# ML estimates for known or invented materials

Within ML-r2SCAN+rVV10, Hf₅Ge₃(101̄0) [P6₃/mcm] grown on TiS₃(101̄) [P2₁/m], fit 2 (remark: this method failed a lab check) is found to have a work of separation per unit area of 3.63 J/m^2. Within ML-r²SCAN, the (0001) surface of Ta2AlCo2Pt2Au in P-3m1 is found to have an E_surf of 1.13 J/m^2. Within ML-r²SCAN, barium titanium oxide (Ba₂TiO₄) in Pnma is found to have a mean linear CTE at room temperature of 13.7 ppm/°C. SrAlSiN3 in Pmn21 was studied in ML-r2SCAN+rVV10, where its effective mass of holes equals 1.26 m_e. Within ML-r2SCAN+rVV10, amorphous Cu50Al31Si19 oxide (remark: a learned potential made the glass) is found to have a Young's modulus of 90 GPa. Within ML-r2SCAN+rVV10 with HSE06 band edges, Liᵢ in ordered Ga₀.₇₅Al₀.₂₅As in P4̄3m (remark: further charges may be stable) is found to have a (0/+) defect level above the top of the valence band of 1.70 eV. Within ML-r2SCAN+rVV10, amorphous W51Ga30Zn19 oxide (remark: a learned potential made the glass) is found to have an E_form of -2.10 eV/atom. The (110) surface plane of sodium manganese oxide (Na₄MnO₄) in P1̄ (from the bulk band edges) was studied in ML-HSE, where its ionization energy equals 3.81 eV. The (001) surface plane of intermetallic CaY₃Ru in P2₁/m was studied in ML-r²SCAN, where its work function Φ equals 2.86 eV. Na2MgSnSe4 in P4/nbm was studied in ML-r2SCAN+rVV10, where its electron band mass equals 0.38 m_e. Within ML-r2SCAN+rVV10 with HSE06 band edges, Cmcm BaPdS2(110) on Pmn21 Cu2CdSiS4(110) is found to have a barrier height for holes going from the film to the substrate of 0.22 eV. Cs₂BaMg₈Hg₂I₂₄ in P1 was studied in ML-DD-RSH-CAM with spin-orbit coupling, where its predicted bandgap energy equals 3.82 eV. a-SiO₂/(Tl,Lu)O_x/a-HfO₂ (Tl:Lu = 75:25 in the interlayer) was studied in ML-r²SCAN (remark: a learned potential made the glass; this method failed a lab check; the HfO2 is largely crystalline), where its ΔV_th equals -0.972 V. silicon aluminum scandium oxynitride glass (Al/(Si+Al+Sc) = 0.38, Sc/(Si+Al+Sc) = 0.13, N/(N+O) = 0.22) was studied in an ML model of a learned potential, where its volumetric mass density equals 2.82 g/cc. Within ML-r2SCAN+rVV10, Sr₅O₄(OH)₂ in P3̄m1 is found to have an electron band mass of 0.61 m_e. glassy Cu₀.₅₇Co₀.₃₁P₀.₁₂ was studied in ML-r²SCAN (remark: a learned potential made the glass; the modulus is about 15% above a fully relaxed glass's), where its Young's modulus equals 108 GPa. Within ML-r2SCAN+rVV10, a single arsenic impurity atom in Sr in R3̄m is found to have a solution energy relative to the elemental solute of -2.05 eV. Within ML-r2SCAN+rVV10, ThO₂(111) [Fm3̄m] grown on Ga(001) [Cmce] (remark: this method failed a lab check) is found to have a work of separation per unit area of 0.79 J/m^2. Ba3Ge4Te in I4/mcm was studied in ML-G0W0 with spin-orbit coupling, where its predicted bandgap energy equals 1.21 eV. Sr2BiNbO6 in P4mm was studied in ML-HSE, where its high-frequency dielectric constant equals 4.21. intermetallic La₃Pd₂Cu₉ in Immm was studied in ML-r2SCAN+rVV10, where its E_f equals -0.25 eV/atom. Within an ML model of a dielectric-dependent hybrid + spin-orbit coupling, a Sr₀.₅Pb₀.₅TiO₃/SrSn₀.₂₅Ti₀.₇₅O₃ heterostructure (substrate: K₀.₅Ag₀.₅NbO₃(001)) (remark: this method failed a lab check) is found to have a barrier height for electrons going from the first layer to the second layer of 0.11 eV. A neutral S vacancy in ScAsS3 in Pna21 (S-rich) was studied in ML-r²SCAN, where its defect formation enthalpy ΔH_f equals 1.62 eV. Within ML-r²SCAN, intermetallic Pd₄Cu in I4/m is found to have a predicted bandgap energy of 0.00 eV. CuZn(110) on a LiYF₄(112) (scheelite type) substrate was studied in ML-r2SCAN+rVV10 with HSE06 band edges, where its E_c − E_F at the interface equals 4.12 eV. Y2Ti7Si8 in Pmm2 was studied in ML-r²SCAN, where its mean linear CTE at room temperature equals 8.6 ppm/°C. lithium uranium sulfide (Li₄US₅) in I4/m was studied in ML-r2SCAN+rVV10, where its effective mass of holes equals 1.58 m_e. monolayer Bi₂Se₃ in contact with W(110) was studied in ML-r2SCAN+rVV10, where its rigid work of separation equals 4.90 J/m^2. the Cd₂SeTe(001)–CuAl interface was studied in ML-r2SCAN with HSE06 band edges (remark: this method failed a lab check), where its E_c − E_F at the interface equals -0.12 eV. Within ML-r2SCAN+U, HfSnF6 in R-3 is found to have a bulk modulus of 12.4 GPa. LaTe₈Pd₆ in P3 was studied in ML-r²SCAN, where its electrical resistivity at 300 K equals 132 μΩ-cm. Within ML-HSE06+D3, SrZnC₈O₈N₁₂H₂₀Cl₄ in P1̄ is found to have a predicted bandgap energy of 5.88 eV.